These calculated values have been blurred a little, so none is exact.

Entry for the H-C pair (Hᵢ–C_O) in m-HfO₂: approximate hybrid DFT (HSE06) metastable triple acceptor level (2−/3−) above E_v = 2.60 eV.
The approximate DFT (r2SCAN) value of the metastable double acceptor level (−/2−) above E_v for Be on Al's site next to interstitial H in wurtzite AlN (P63mc) is 2.55 eV.
Modelling Hf on Zr's site next to Sc on Zr's site in monoclinic ZrO2 (P21/c) with approximate hybrid DFT (HSE06), one finds that the metastable donor level (+/0) above E_v is 0.7 eV.
The approximate PBE0 data give the metastable double acceptor level (−/2−) above E_v for the Li-Li pair (Li_Ga–Li_Ga) in beta-Ga₂O₃ as 2.56 eV.
Q: What is the approximate hybrid DFT (HSE06) metastable double acceptor level (−/2−) above E_v for Ti on Hf's site next to interstitial O in HfO2 (Pca21)? A: 1.80 eV.
Evaluating the metastable donor level (+/0) above E_v for the vacancy-N pair (v_Ga–N_O) in β-Ga₂O₃ (remark: N_O–v_Ga(+1) can rearrange into a lower defect; N_O–v_Ga can rearrange into a lower defect) with approximate hybrid DFT (HSE06) gives 3.21 eV.
Estimated metastable transition level (6+/5+) above E_v for F on O's site next to N on O's site in anatase TiO2 (I41/amd) (remark: F_O–N_O(+6) has rearranged away from the named sites; F_O–N_O(+6) may not be converged) (approximate hybrid DFT (HSE06)): about 2.39 eV.
Note that the approximate hybrid DFT (HSE06) metastable transition level (4+/3+) above E_v for the vacancy-C pair (v_O–C_O) in alpha-Al₂O₃ (R3̄c) (remark: C_O–v_O(+4) may not be converged) is about 1.6 eV.
Result for the N-Mg pair (N_O–Mg_Hf) in orthorhombic HfO₂ (Pca2₁) (remark: the host may rearrange around Mg_Hf–N_O(+5); Mg_Hf–N_O(+5) may not be converged), approximate DFT (r2SCAN) level, metastable transition level (5+/4+) above E_v: 0.31 eV.
When the Ta-Ba pair (Ta_Hf–Ba_Hf) in monoclinic HfO₂ (P2₁/c) (remark: the host may rearrange around Ba_Hf–Ta_Hf(+1)) is treated with approximate DFT (r2SCAN), the metastable donor level (+/0) above E_v is about 0.9 eV.
